Estimated by a model fitted to DFT

ML-predicted HSE06 run on wurtzite ZnO, one Fe atom in place of a host Zn atom in the first coordination shell of N occupying one O site finished: complex binding energy, Fe_Zn(+1) + N_O(+2) → Fe_Zn–N_O(+3) = 0.19 eV
ML-HSE06 run on ZrO2, B_Zr-V_Zr pair [-5], monoclinic finished: diffusion barrier = 2.43 eV
ML-estimated HSE06 run on SnO2 (space group P42/mnm), migration of interstitial molybdenum, rutile, charge +2 finished: migration barrier = 1.38 eV
ML-estimated HSE06 run on 4H-SiC (space group P63mc), nearest-neighbor pair of substitutional Mg on the C sublattice and substitutional F on the C sublattice (remark: shallow levels aren't counted) finished: E_C − ε(0/-1) = 1.23 eV
surrogate HSE06 run on rutile GeO2 (space group P42/mnm), S occupying one O site in the first coordination shell of one Mn atom in an interstitial position (remark: shallow levels aren't counted) finished: CBM-referenced depth of ε(+2/+1) = 1.38 eV
estimated HSE06 run on InGaZnO4 (space group P2/m), Mg_In-O_i complex, an ordered alloy (remark: shallow levels aren't counted) finished: transition level above valence band (+2/+1) = 0.02 eV
ML-estimated HSE06 run on wurtzite AlN, As_N-C_N pair finished: binding energy of the complex formed via As_N(+1) + C_N(0) → As_N–C_N(+1) = 1.39 eV
surrogate HSE06 run on hexagonal La2O3, nearest-neighbor pair of F replacing an O atom and As in place of one La atom finished: binding energy (positive if they attract) (As_La(0) + F_O(+1) → As_La–F_O(+1)) = 0.33 eV
surrogate HSE06 run on β-Ga2O3, As substituting for O with the O interstitial as its nearest neighbour finished: pair binding energy at total charge -3 = -0.16 eV
estimated HSE06 run on zinc-blende CdTe (space group F-43m), extra N atom between lattice sites as a nearest neighbour of substitutional O on the Te site finished: binding energy of the neutral pair = 0.64 eV
ML-predicted HSE06 run on SiGe, ordered as zinc blende (the real alloy is random), Sn in place of one Ge atom paired with a missing Si atom finished: binding energy (positive if they attract) (between neutral defects) = 0.78 eV
estimated HSE06 run on Hf0.5Zr0.5O2 in hafnia's polar orthorhombic form, with Hf and Zr in alternate (001) planes, sodium at a zirconium site next to phosphorus at an oxygen site (remark: shallow levels aren't counted) finished: location of ε(+4/+2) above the valence band edge = 1.82 eV
ML-estimated r2SCAN run on TiN (space group Fm-3m), vacancy-mediated S_Ti (V_Ti partner), rock-salt finished: long-range migration barrier = 3.81 eV
ML-r2SCAN run on hcp Ru, Sr_Ru bound to a nearest-neighbour Ru vacancy finished: migration barrier = 2.66 eV
ML-predicted HSE06 run on rock-salt MgO, Ti_Mg-Zr_Mg pair finished: binding energy (attraction positive) for Ti_Mg(0) + Zr_Mg(+1) → Ti_Mg–Zr_Mg(+1) = 0.45 eV
estimated HSE06 run on sapphire (Al2O3), first-neighbour pair formed by In occupying one Al site and a single B atom replacing Al (remark: shallow levels aren't counted) finished: 0/-2 level relative to the VBM = 7.04 eV